Machine-learning estimates, not calculations

Compound  Theory  Remark  Work of separation (WoS) [J m-2]
TaSb$_{2}$(001) on an AlSb(110) substrate  ML-r2SCAN+rVV10  this method failed a lab check: work of separation  1.62
SrZn$_{2}$P$_{2}$(0001) on a RuGa$_{2}$(001) substrate  ML-r2SCAN+rVV10  -  1.61
Pna21 MgSiN2(010) on P42/mnm Bi2MgO6(101)  ML-r2SCAN+rVV10  -  3.31
fcc Co(110) on a Hf(0001) substrate  ML-r2SCAN+rVV10  -  4.69
MoB(001) on a Ni$_{3}$N(0001) substrate  ML-r2SCAN+rVV10  -  5.37
Pmmn RuB2(001) on Pnma SrCaSi(001)  ML-r2SCAN+rVV10  this method failed a lab check: work of separation  2.38
V(110) on a LaLuO$_{3}$(001) substrate  ML-r2SCAN+rVV10  this method failed a lab check: work of separation  2.58
Nb(110) on a BaHfN$_{2}$(001) substrate  ML-r2SCAN+rVV10  this method failed a lab check: work of separation  1.26